Surrogate-model predictions

| compound | theory | remark | work of separation [J/m²] |
|---|---|---|---|
| trigonal IrGe₄(101̄0) on a tetragonal PrOCl(001) substrate | ML-estimated r2SCAN+rVV10 | this method failed a lab check: work of separation | 0.36 |
| tetragonal VNi₃(101) on a fcc Ag(110) substrate | ML-estimated r2SCAN+rVV10 | - | 3.47 |
| tetragonal PdHg(111) on a hexagonal MgB₂(101̄1) substrate | ML-estimated r2SCAN+rVV10 | - | 2.31 |
| Pnma Sn2S3(101) on Cmcm La3TaO7(001) | ML-estimated r2SCAN+rVV10 | - | 0.63 |
| Fm-3m Pd(110) on Pnma YF3(101) | ML-estimated r2SCAN+rVV10 | this method failed a lab check: work of separation | 0.54 |
| fcc Au(110) on an orthorhombic Ag₂SO₄(011) substrate | ML-estimated r2SCAN+rVV10 | this method failed a lab check: work of separation | 1.24 |
| pyrite-type PdAs₂(111) on a hexagonal Ta₄AlC₃(0001) substrate | ML-estimated r2SCAN+rVV10 | - | 3.56 |
| orthorhombic MoP₂(010) on a hexagonal Co(0001) substrate | ML-estimated r2SCAN+rVV10 | - | 2.75 |
| P63/mmc AuSn(0001) on F-43m BeSe(100) | ML-estimated r2SCAN+rVV10 | this method failed a lab check: work of separation | 1.13 |
| hexagonal Hf₅Ge₃(101̄0) on a cubic BeS(110) substrate | ML-estimated r2SCAN+rVV10 | this method failed a lab check: work of separation | 1.56 |
| tetragonal W₂B(211) on a cubic BaNbO₃(100) substrate | ML-estimated r2SCAN+rVV10 | - | 2.66 |
| antiperovskite Ti₃InN(110) on a PbFCl-type NdOCl(001) substrate | ML-estimated r2SCAN+rVV10 | this method failed a lab check: work of separation | 1.19 |